Surrogate-model predictions

Compound	Case	Theory	Result
rutile SnO2	As_O-Zr_Sn complex	ML-estimated HSE06	pair binding energy for a Fermi level at mid-gap 0.47 eV
zinc-blende ZnTe	Co atom at an interstitial site beside a vacant Te site	surrogate HSE06	energy gain upon v_Te(0) + Co_i(0) → v_Te–Co_i(0) 0.8 eV